The numbers that follow are not calculations or measurements: all are machine-learned estimates of what the specified method would give. Some random noise has been added.

[surrogate r2SCAN meta-GGA] The relaxed separation work (lower of the values for leaving the impurity on the film or on the substrate) for Y(0001) in contact with HfC(001) (rock salt type) across an interface containing a sheet density of 5.6e14 Si atoms per cm² (remark: not checked against measurements) is 1.74 J m-2.
For Tl(0001) bonded to Zr-terminated Zr₂SnC(0001) (211 MAX type) with Cl at an areal density of 5.8 nm^-2 in between (remark: not checked against measurements), the surrogate r2SCAN meta-GGA impurity-modified work of separation is 0.1 J m-2.
At the surrogate r2SCAN+rVV10 level, the separation energy per unit area (after relaxation, impurity kept on the side that minimizes the energy) for a layer of AgMg(110) on a substrate of ZnTiO₃(0001) (ilmenite type) with 5.6 O atoms per square nanometre sandwiched between them (remark: this method failed a lab check: a work of adhesion's change between two substrates) is 1.30 J m-2.
If you need the relaxed work of separation (cost per unit area of detaching the film, with the impurity on the more favourable face) for the Sb(0001)/TiSi₂(001) (C54 structure) stack with O at a coverage of 0.78 ML between the layers (remark: this method has passed no lab check, and failed one on pairs that react), surrogate r2SCAN+rVV10 gives 0.54 J m-2.
Property: relaxed interfacial work of separation; system: TiO₂(110) (rutile structure) covered first with 9.1e14 atoms/cm² of S and then with Pd(001) (remark: not checked against measurements); surrogate r2SCAN meta-GGA value: 0.2 J m-2.
For the relaxed film-substrate work of separation for the Pt(111)/RuO₂(110) (rutile type) interface after the addition of 6.4 atoms/nm² of H (remark: this method has passed no lab check, and failed one on pairs that react), the surrogate r2SCAN+rVV10 value is about 1.60 J m-2.
Modelling In(101) bonded to Mo-terminated Mo₂B(001) (CuAl2 type) with a sheet density of 2.2e14 O atoms per cm² in between (remark: this method has passed no lab check, and failed one on pairs that react) with surrogate r2SCAN+rVV10, one finds that the relaxed work of separation (cost per unit area of detaching the film, with the impurity on the more favourable face) is 2.2 J m-2.
If surrogate r2SCAN meta-GGA is used for Ir(111) bonded to TiO₂(101) (rutile structure) with Zr at a coverage of 1/2 ML in between (remark: not checked against measurements), the resulting relaxed work of separation (impurity left on the energetically preferred surface) is 2.7 J m-2.
Within surrogate r2SCAN meta-GGA, the relaxed separation energy per unit area for CoAl(110) on WSi-terminated W₅Si₃(110) (W5Si3 type) with 13.4 atoms of F per square nanometre trapped beneath the film (remark: not checked against measurements) comes to about 0.8 J m-2.
Evaluating the work of separation after relaxation for the Sn(100)/Ta-terminated Ta₂N(0001) (ε-Fe2N type) boundary decorated with S at 13.3 atoms per nm² (remark: not checked against measurements) with surrogate r2SCAN meta-GGA gives 0.5 J m-2.
In this work, the interfacial work of separation (both surfaces relaxed, impurity retained by the one that binds it more strongly) for NiAl(110) on LaScO₃(100) (orthorhombic perovskite type) with Ti at 8.7 atoms per nm² trapped beneath the film (remark: this method failed a lab check: a work of adhesion's change between two substrates) at the surrogate r2SCAN+rVV10 level is 2.19 J m-2.
Note that the surrogate r2SCAN+rVV10 relaxed adhesion energy (work per area to split the interface, minimized over which surface keeps the impurity) for Au(111) on TaSi₂(112̄1) (C40 type) with 10.4 atoms/nm² of Cr where the two meet (remark: this method has passed no lab check, and failed one on pairs that react) is 3.3 J m-2.
Q: What is the surrogate r2SCAN+rVV10 relaxed separation work (lower of the values for leaving the impurity on the film or on the substrate) for Na(110)/LaAlO₃(101̄0) (rhombohedral perovskite type) with 13.6 O atoms per square nanometre between film and substrate (remark: this method failed a lab check: a work of adhesion's change between two substrates)? A: 0.38 J m-2.
System: an interface holding a sheet density of 5.1e14 H atoms per cm² between Ni(001) and PtCoO₂(011̄2) (delafossite type) (remark: not checked against measurements); functional: surrogate r2SCAN meta-GGA; impurity-modified work of separation: 2.1 J m-2.
This section concerns an interface holding an amount of H equivalent to 3/4 ML between Cu(001) and W₂C(111) (ζ-Fe2N type) (remark: this method has passed no lab check, and failed one on pairs that react), whose work of separation (relaxed, with the impurity staying on whichever surface gives the lower energy) in surrogate r2SCAN+rVV10 is 2.2 J m-2.
Applied to the Ag(111)-on-MoB(112) (α-MoB type) interface carrying F at 3.5 atoms per nm² (remark: this method has passed no lab check, and failed one on pairs that react), surrogate r2SCAN+rVV10 gives the relaxed film-substrate work of separation as 1.5 J m-2.
